These calculated values have been blurred a little, so none is exact

{"compound": "m-HfO2", "system": "extra, interstitial F atom beside a Lu_Hf substitution", "method": "approximate HSE06", "remark": "Lu_Hf–F_i can rearrange into a lower defect; F_i can rearrange into a lower defect", "pair binding energy (Lu_Hf(-1) + F_i(-1) → Lu_Hf–F_i(-2)) [eV]": 0.3}
{"compound": "wurtzite GaN", "system": "Zr substituting Ga and migrating via a Ga vacancy in charge state -2", "method": "approximate r2SCAN", "rate-limiting migration barrier (in all three dimensions) [eV]": 2.46}
{"compound": "θ-Al2O3", "system": "Ga_Al-Mg_Al complex", "method": "approximate HSE06", "complex binding energy with E_F at the conduction band's bottom [eV]": -0.11}
{"compound": "monoclinic ZrO2", "space_group": "P21/c", "system": "C atom occupying an O site paired with Y in place of one Zr atom", "method": "approximate HSE06", "defect-pair binding energy for C_O(+3) + Y_Zr(-1) → C_O–Y_Zr(+2) [eV]": 0.61}
{"compound": "α-quartz SiO2", "system": "B on Si's site next to Sn on Si's site", "method": "approximate HSE06", "binding energy (positive if they attract) (between neutral defects) [eV]": 0.57}
{"compound": "4H-SiC", "space_group": "P63mc", "system": "Ti at a site normally held by Si in the first coordination shell of the Cl_C substitutional defect", "method": "approximate HSE06", "transition level above valence band (+1/0) [eV]": 2.59}
{"compound": "HfZrO4", "space_group": "Pc", "system": "La_Hf substitution, an ordered alloy", "method": "approximate HSE06", "transition level for 0/-1 relative to the VBM [eV]": 0.79}
{"compound": "wurtzite AlN", "space_group": "P63mc", "system": "Ca on Al's site next to Ga on Al's site", "method": "approximate HSE06", "0/-1 level, VBM-referenced [eV]": 0.97}